compound; functional; remark; VBM of the first layer relative to the second layer [eV]
SrGeO3/LaSc0.75Lu0.25O3 on SrTiO3(001); an ML model of a dielectric-dependent hybrid with spin–orbit coupling; this method failed a lab check; -0.37
SrHf₀.₂₅Zr₀.₇₅O₃/SrZrO₃ heterojunction, coherently strained to (001)-oriented BaTi₀.₂₅Ge₀.₇₅O₃; an ML model of a dielectric-dependent hybrid with spin–orbit coupling; this method failed a lab check; 0.04